Calculated results with some random noise added

Crystal	Space group	Case	Theory	Remark	Result
ordered Hf0.5Zr0.5O2	Pc, monoclinic	complex formed by a Ga atom occupying a Hf lattice site and a Sc atom occupying a Hf lattice site, alloy with ordered site occupancy	approximate HSE06 hybrid DFT	Ga_Hf–Sc_Hf(-4) can rearrange into a lower defect; some electrons of Ga_Hf–Sc_Hf(-4) may be the host's own; the host may rearrange around Ga_Hf–Sc_Hf(-4); some electrons of Ga_Hf(-3) may be the host's own; the host may rearrange around Ga_Hf(-3)	complex binding energy ((Ga_Hf–Sc_Hf)′′′′ formed from Ga_Hf′′′ + Sc_Hf′, positive = bound) 0.01 eV
ferroelectric orthorhombic hafnia	-	complex formed by a La atom occupying a Hf lattice site and an Y atom occupying a Hf lattice site	approximate HSE06 hybrid DFT	-	charge-state transition level (0/−2) under the CBM 5.27 eV
4H-SiC	P63mc	C on Si's site next to C on Si's site	approximate HSE06 hybrid DFT	-	charge-state transition level (+1/0) referenced to the VBM 0.08 eV
corundum (aluminum oxide)	-	complex formed by a Mg atom occupying an Al lattice site and a Ti atom occupying an Al lattice site	approximate HSE06 hybrid DFT	-	complex binding energy (n-type limit, E_F = E_c, positive = bound) -0.33 eV